Estimates, from a fitted model

Columns: ML-estimated electron affinity E_A [eV]; ML-estimated band-gap energy [eV]; ML-estimated θ_D [K]; ML-estimated total thermal conductivity [W/(m K)]; ML-estimated volume per atom [Å³ per atom]
Zn1.37Sn0.63N2: 4.3 1.43 460 23.1 12.6
orthorhombic potassium cadmium tin sulfide K2Cd3Sn2S8 (#41): 3.7 2.49 190 1.00 27
rhenium iodide ReI4: 4.4 0.89 110 1.00 37
CH6NSnF3: 2.4 4.84 250 1.07 10.1
RbPbF3 (rubidium lead fluoride): 2.2 4.65 200 1.00 21
cesium phosphide Cs3P: 0.57 1.05 110 0.492 43
MoP2H18C6Cl4: 3.2 2.88 240 1.92 11.8
iridium rhodium selenide Ir0.9009Rh0.0091Se2: 4.8 0.79 250 5.2 19.3
strontium calcium arsenide Sr2CaAs2: 1.7 1.70 240 1.89 31
OH6NSnCl3: 2.8 3.80 220 0.68 14.3
Cs3Na2Te3PdCl13: 3.6 1.78 150 0.475 31
barium europium telluride Ba3EuTe4: 2.8 2.26 170 1.82 41
lithium neodymium antimonide Li6NdSb3: 3.2 0.62 310 1.94 21
H8ZnC6N4F4: 2.6 4.97 290 1.63 9.9
Te0.8Se0.2Br2: 4.4 1.88 120 0.56 34
zinc tin nitride Zn1.31Sn0.69N2: 4.3 1.41 460 23.9 12.8
Rb2Mg2Ca2Si2P6: 2.0 1.85 330 2.02 24
Ba2MgGa4Se9: 3.5 2.82 210 0.83 27
manganese bismuth platinum selenide MnBi4Pt2Se11: 4.7 0.55 170 1.11 25
Mg0.05Zn0.95Se: 4.2 2.74 270 7.4 23
cesium potassium chloride Cs0.1K0.9Cl: 0.43 8.25 210 3.12 32
Cs5SnCI3N2: 1.7 2.18 110 0.51 39
Pt0.97S1.94Se0.06: 4.9 0.91 250 45.5 18.4
Sn6HgP3H4Cl2: 3.7 1.48 190 1.24 22
K4Rb3Se2Br15: 3.1 2.35 130 0.428 34
CsCd0.98Tm0.02Cl1.5Br1.5: 3.7 4.29 170 0.61 32